Calculated results with some random noise added

Crystal  System  Functional  Remark  Result
sapphire (Al₂O₃)  Al-site La neighboring O-site F  approximate HSE06  some electrons of F_O–La_Al(-2) may be the host's own  binding energy (positive if they attract) (F_O(-1) + La_Al(0) + e⁻ → F_O–La_Al(-2)) 1.88 eV
baddeleyite-type HfO₂  missing O atom neighboring Hf-site Ba  approximate HSE06  the host may rearrange around Ba_Hf–v_O(+2); a lower state of Ba_Hf–v_O(+2) may be missing  transition level above valence band (+2/0) 0.92 eV